A fitted model's guesses for materials that may not exist (not calculations).

We ran ML-r2SCAN+U on CuFeC2O6 [P-6c2] and found that its B_0 is 114 GPa.

When ThPd5Au2 [I4/mmm] is calculated with ML-r²SCAN, the B_0 is 156 GPa.

We ran ML-r²SCAN on Sc4Hf2C6O19N2 [C2/m] and found that its B_0 is 124 GPa.

We ran ML-r²SCAN on Sr3CaRe2N6 (strontium calcium rhenium nitride) [P21/c] and found that its B_0 is 75 GPa.

We ran ML-r2SCAN+rVV10 on H20C14IBrN6O4 [Cmcm] and found that its B_0 is 14.8 GPa.

We ran ML-r²SCAN on Sc2NiSi2 (scandium nickel silicide) [C2/m] and found that its B_0 is 123 GPa.

We ran ML-r²SCAN on CeCu4Al8 [I4/mmm] and found that its B_0 is 110 GPa.

We ran ML-r²SCAN on Nb10Ag7Ru4O36 (niobium silver ruthenium oxide) [P-6] and found that its B_0 is 174 GPa.

We ran ML-r2SCAN+rVV10 on CdIn4Bi4S (cadmium indium bismuth sulfide) [R3m] and found that its B_0 is 39.7 GPa.

When Na4Ga3Ge3O13H [R3c] is calculated with ML-r²SCAN, the B_0 is 51.4 GPa.

We ran ML-LDA on Sr4Os intermetallic [I41/amd] and found that its B_0 is 20.8 GPa.

When La3BiW2 intermetallic [Immm] is calculated with ML-r²SCAN, the B_0 is 64 GPa.